ML-r2SCAN+rVV10 shifted to the HSE06 gap gives Na$_2$Ce$_2$S$_5$ (Cmce, #64) a direct optical absorption coefficient α at λ = 589 nm of 31 per μm.